Machine-learning estimates, not calculations

ML-predicted r2SCAN+rVV10 predicts that P-6m2 gallium selenide (0001) deposited on Pnnm bismuth oxysulfide (011) has a work of separation of 0.29 J m-2. ML-predicted r2SCAN+rVV10 predicts that P6_3/mmc copper(II) sulfide (0001) deposited on P2_13 cobalt monosilicide (100) has a work of separation of 2.03 J m-2. ML-predicted r2SCAN+rVV10 gives Fm-3m HoS(100) on Fm-3m TiN(100) a work of separation of 1.2 J m-2. ML-predicted r2SCAN+rVV10 predicts that I4/mcm diiron boride (001) deposited on R-3c tellurium trioxide (01-12) (remark: this method failed a lab check: work of separation) has a work of separation of 5.03 J m-2.